Approximate values from a learned model (not simulated directly)

formula & theory & remark & work of separation [J/m²] \\
\hline
Y$_3$TaO$_7$(100)/tetragonal GeO$_2$(110) interface & ML-r2SCAN+rVV10 & this method failed a lab check & 1.20 \\